Neural-network predictions (not first-principles results).

Ga7AlSe20 (20-1) [Cm] was studied in ML-r²SCAN+rVV10, where its surface energy equals 0.17 J/m2.